Q: What does ML-r2SCAN+rVV10 give for amorphous Al-Sr-Zr-O (cation ratio Al:Sr:Zr = 41:34:25) (remark: a learned potential made the glass)?
A: The formation energy is -3.38 eV/atom.

Task: estimate the ML-DD-RSH-CAM result for antisite Ge on the Se sublattice in MgGeSe$_{2}$ (space group P$\bar{4}$m2) (remark: further charges may be stable).
Answer: transition level above valence band (+1/0) 0.46 eV

Task: estimate the ML-r2SCAN with HSE06 band edges result for Y on Ac's site in Ac3YO6 (space group Ia-3) (in the growth that favours it most) (remark: further charges may be stable).
Answer: formation energy with Fermi level in mid gap 0.04 eV

Task: estimate the ML-r2SCAN+D3 result for amorphous germanium-tellurium-selenium (27 at.% Ge, 57 at.% Te and 16 at.% Se) (remark: a learned potential made the glass).
Answer: formation energy 0.01 eV/atom

Q: What does ML-HSE06 give for antisite Sr on the Se sublattice in Sr$_{2}$OSe (space group I$\bar{4}$2d) (remark: further charges may be stable)?
A: The transition level above valence band (+1/0) is 2.92 eV.

Task: estimate the ML-r²SCAN result for amorphous Y-Si-P-O (cation ratio Y:Si:P = 60:32:8) (remark: a learned potential made the glass).
Answer: static dielectric constant 12.2

Task: estimate the ML-r2SCAN+rVV10 result for gallium-germanium-antimony glass (69 at.% Ga, 21 at.% Ge and 10 at.% Sb) (remark: a learned potential made the glass).
Answer: formation energy 0.15 eV/atom

Q: What does ML-r2SCAN+rVV10 with HSE06 band edges give for hexagonal MoN (10$\bar{1}$0) on cubic AlSb (110), fit 2 (remark: this method failed a lab check)?
A: The electron barrier is 0.85 eV.

Task: estimate the ML-HSE06 result for C$_{8}$H$_{12}$CuN$_{6}$Se$_{4}$ (space group P$\bar{1}$).
Answer: estimated band gap 2.23 eV

Q: What does ML-GW (G0W0@r2SCAN) give for Si$_{3}$O$_{3}$N$_{2}$ (space group P2$_{1}$2$_{1}$2)?
A: The estimated band gap is 7.88 eV.

Q: What does ML-r²SCAN give for Mg$_{5}$Fe$_{3}$ (space group P4/mmm)?
A: The bulk modulus is 56 GPa.

Task: estimate the ML-r²SCAN result for Si$_{2}$InP (space group I$\bar{4}$2d).
Answer: mean lattice thermal conductivity with one isotope of each element at 300 K by the Boltzmann equation in r2SCAN 35 W/(m K)

Task: estimate the ML-r²SCAN result for Y(CN$_{2}$)F (space group Cmcm) (at T = 300 K).
Answer: isotopically pure lattice thermal conductivity 6.2 W/(m K)

Task: estimate the ML-r²SCAN result for Ba and Hf on each other's sites in Ba2Hf3O8 (space group P4/mmm) (charge: 0).
Answer: energy to exchange two nearby atoms 4.79 eV

Q: What does ML-r²SCAN give for Ba2Pd3Si5 (space group Ibam)?
A: The plasma frequency is 3.20 eV.

Task: estimate the ML-HSE06 + spin-orbit coupling result for the Ga$_{0.75}$Al$_{0.25}$As–Al$_{0.125}$Ga$_{0.875}$As$_{0.875}$Sb$_{0.125}$ heterointerface on a (001) AlP$_{0.8125}$Sb$_{0.1875}$ substrate (remark: this method failed a lab check).
Answer: electron barrier from the first layer into the second -0.10 eV